Surrogate-model predictions

Q: What does ML-estimated DFT-HSE06 give for a carbon–beryllium defect pair (C$_{\mathrm{O}}$–Be$_{\mathrm{Hf}}$) in baddeleyite-type hafnia?
A: The association energy (E$_F$ at midgap, positive = bound) is 4.56 eV.

Task: estimate the ML-DFT-HSE06 result for a silicon–magnesium defect pair (Si$_{\mathrm{C}}$–Mg$_{\mathrm{Si}}$) in 4H-silicon carbide.
Answer: association energy ((Mg$_{\mathrm{Si}}$–Si$_{\mathrm{C}}$)$^{0}$ formed from Mg$_{\mathrm{Si}}^{0}$ + Si$_{\mathrm{C}}^{0}$, positive = bound) 1.42 eV